According to ML-r2SCAN, triclinic Sr₃Bi₂Te₂S₄ (No. 1) has a mean lattice thermal conductivity with one isotope of each element at 300 K by the Boltzmann equation in r2SCAN of 1.2 W/(m K).